Estimated by a model fitted to DFT

Compound & Functional & Remark & Interfacial work of separation [J m-2] \\
\hline
CaZrO3(001)–Sb(0001) interface & ML-estimated r2SCAN+rVV10 & this method failed a lab check: a work of adhesion's change between two substrates & 0.36 \\
P21/c LaVO4(001) on I-42d SiO2(100) & ML-estimated r2SCAN+rVV10 & - & 1.87 \\
I4/mmm Gd2BiO2(001) on Pm-3m ZrRu(111) & ML-estimated r2SCAN+rVV10 & - & 3.32 \\
InAs(110) on RuSb2(010) & ML-estimated r2SCAN+rVV10 & - & 1.21 \\
Fm-3m DyH2(111) on C2/m TaAs2(20-1) & ML-estimated r2SCAN+rVV10 & - & 2.06 \\
Si-terminated CoSi(111)–AgMg(110) interface & ML-estimated r2SCAN+rVV10 & this method has passed no lab check, and failed one on pairs that react & 2.52 \\
V3Ge(110) on SiO2(100) [P41212] & ML-estimated r2SCAN+rVV10 & this method failed a lab check: work of separation & 3.27 \\
MoP2(010) on fcc Co(100) & ML-estimated r2SCAN+rVV10 & - & 3.02 \\
NbAs(001) on RbErS2(0001) & ML-estimated r2SCAN+rVV10 & this method failed a lab check: work of separation & 0.3 \\
Cc Ga2Se3(010) on Pa-3 SrN2O6(110) & ML-estimated r2SCAN+rVV10 & - & 0.36 \\
Cs2SnCl6(111) on La2O2S(0001) & ML-estimated r2SCAN+rVV10 & - & 0.37 \\
Mo2GaC(10-12) on NaHF2(01-12) & ML-estimated r2SCAN+rVV10 & this method failed a lab check: work of separation & 0.6 \\